Estimates, from a fitted model

For each compound: ML-estimated enthalpy of formation [eV atom⁻¹]; ML-estimated characteristic Debye temperature [K]; ML-estimated linear thermal expansion coefficient [10⁻⁶/K]
TiCoAg2S4 -0.70 219 8
CsAsCl₂O₂ -1.57 147 35
Nd3Sb3As4O19 -2.21 369 9
As₀.₆₈P₀.₃₂ -0.01 261 15
La₂Zn₃As₄O₁₆ -2.15 368 7.9
In₆O (P3̄1m) -0.34 159 17
CsErF₄ -3.96 236 20
Cs3PdBr5 -1.54 109 40